Predictions of a model fitted to DFT for possibly hypothetical materials (not calculations)

ML-r2SCAN+rVV10 with HSE06 band edges run on Mg2Al2Se5 (P-3m1, trigonal), Co incorporated on the Mg sublattice, in the growth regime where the defect forms most readily (remark: further charges may be stable) finished: midgap formation energy = 0.4 eV
ML-r2SCAN with HSE06 band edges run on CuTa3O8 (C2/m), F on O's site, in the growth that favours it most (remark: further charges may be stable) finished: midgap formation energy = 1.3 eV
ML-r2SCAN with HSE06 band edges run on ordered GaSb0.125As0.875 (F-43m, cubic), Si incorporated on the Ga sublattice, in the growth regime where the defect forms most readily (remark: further charges may be stable) finished: midgap formation energy = 0.4 eV
ML-r2SCAN with HSE06 band edges run on La3Mo4O16F (P-1, triclinic), Zr incorporated on the Mo sublattice, in the growth regime where the defect forms most readily (remark: further charges may be stable) finished: midgap formation energy = 3.4 eV
ML-r2SCAN with HSE06 band edges run on Cu2CdSiSe2S2 (C2, monoclinic), Sb incorporated on the Si sublattice, in the growth regime where the defect forms most readily (remark: further charges may be stable) finished: midgap formation energy = 1.4 eV
an ML model of the study of a defect (r2SCAN, against HSE06's band edges) run on LiCuRh2S4 (Pmn21), Pd on Cu's site (remark: further charges may be stable) finished: defect formation energy for a midgap Fermi level, minimized over the allowed atomic chemical potentials = 0.9 eV
ML-r2SCAN with HSE06 band edges run on Sr2In2O5 (Ima2), interstitial Sr, in the growth that favours it most (remark: further charges may be stable) finished: midgap formation energy = 1.2 eV
an ML model of the study of a defect (r2SCAN, against HSE06's band edges) run on sinoite (disilicon dinitride oxide), H interstitial (remark: further charges may be stable) finished: defect formation energy for a midgap Fermi level, minimized over the allowed atomic chemical potentials = 2.1 eV
ML-r2SCAN+rVV10 with HSE06 band edges run on Ag2GaAlSe4 (I-4), Co on Ga's site, in the growth that favours it most (remark: further charges may be stable) finished: midgap formation energy = 0.4 eV
ML-r2SCAN with HSE06 band edges run on LaCuHf2N4 (Cmcm, orthorhombic), Cd interstitial, in the growth regime where the defect forms most readily (remark: further charges may be stable) finished: midgap formation energy = 5.2 eV
an ML model of the study of a defect (r2SCAN, against HSE06's band edges, with one trapped carrier's self-interaction removed) run on BaTiO3 (R3m), interstitial Ga (remark: further charges may be stable) finished: defect formation energy for a midgap Fermi level, minimized over the allowed atomic chemical potentials = 2.0 eV
ML-r2SCAN with HSE06 band edges run on yttrium fluorosulfide (P4/nmm, tetragonal), As incorporated on the S sublattice, in the growth regime where the defect forms most readily (remark: further charges may be stable) finished: midgap formation energy = 1.2 eV
ML-r2SCAN with HSE06 band edges run on ordered Sc0.25Ga0.75N (Cm, monoclinic), Y incorporated on the Sc sublattice, in the growth regime where the defect forms most readily (remark: further charges may be stable) finished: midgap formation energy = 0.9 eV
ML-r2SCAN with HSE06 band edges run on ordered W0.5Mo0.5O3 (Amm2, orthorhombic), Ta incorporated on the Mo sublattice, in the growth regime where the defect forms most readily (remark: further charges may be stable) finished: midgap formation energy = 1.6 eV
an ML model of the study of a defect (r2SCAN, against HSE06's band edges, with one trapped carrier's self-interaction removed) run on Bi2Si2O7 (C2/m), interstitial I (remark: further charges may be stable) finished: defect formation energy for a midgap Fermi level, minimized over the allowed atomic chemical potentials = 3.4 eV
ML-r2SCAN+rVV10 with HSE06 band edges run on LiBaAs (P-6m2, hexagonal), Sc incorporated on the Li sublattice, in the growth regime where the defect forms most readily (remark: further charges may be stable) finished: midgap formation energy = 0.3 eV
ML-r2SCAN with HSE06 band edges run on indium germanate (C2/m, monoclinic), N incorporated on the O sublattice, in the growth regime where the defect forms most readily (remark: further charges may be stable) finished: midgap formation energy = 2.8 eV
ML-r2SCAN with HSE06 band edges run on Zn8TeS7 (F-43m), Al on Zn's site, in the growth that favours it most (remark: further charges may be stable) finished: midgap formation energy = -0.1 eV
ML-r2SCAN with HSE06 band edges run on pucherite (bismuth vanadate), Mo incorporated on the vanadium sublattice, in the growth regime where the defect forms most readily (remark: further charges may be stable) finished: midgap formation energy = -0.9 eV
an ML model of the study of a defect (r2SCAN+rVV10, against HSE06's band edges) run on Li3InS2Cl2 (P-4m2, tetragonal), vacant Li site (remark: further charges may be stable) finished: defect formation energy for a midgap Fermi level, minimized over the allowed atomic chemical potentials = 1.0 eV
ML-r2SCAN with HSE06 band edges run on CrIn2Co3Ag6Se12 (P-43m, cubic), interstitial Se, in the growth regime where the defect forms most readily (remark: further charges may be stable) finished: midgap formation energy = 1.2 eV
ML-r2SCAN+rVV10 with HSE06 band edges run on Sc3GaTe6 (Cmc21, orthorhombic), H interstitial, in the growth regime where the defect forms most readily (remark: further charges may be stable) finished: midgap formation energy = 1.5 eV
ML-r2SCAN with HSE06 band edges run on CsK15Li3As7 (Cmc21, orthorhombic), interstitial Cs, in the growth regime where the defect forms most readily (remark: further charges may be stable) finished: midgap formation energy = 0.8 eV
ML-r2SCAN with HSE06 band edges run on ZnCCl3 (R-3c, rhombohedral), vacant Cl site, in the growth regime where the defect forms most readily (remark: further charges may be stable) finished: midgap formation energy = 2.0 eV